Rough figures, taken from calculations and perturbed at random

With approximate DFT-HSE06, we obtain for La on Zr's site next to W on Hf's site in HfZrO4 [Pc] (an ordered alloy) a binding energy Eb for La_Zr^-1 + W_Hf^+2 ⇌ (La_Zr–W_Hf)^+1 (positive if bound) of 0.83 eV.

Calculations on the Si_Hf–Ti_Hf center in monoclinic HfO2 [P2_1/c] with approximate DFT-HSE06 (remark: the host may rearrange around Si_Hf–Ti_Hf(+2)) yield a binding energy Eb for Si_Hf^+1 + Ti_Hf^+1 ⇌ (Si_Hf–Ti_Hf)^+2 (positive if bound) of 0.45 eV.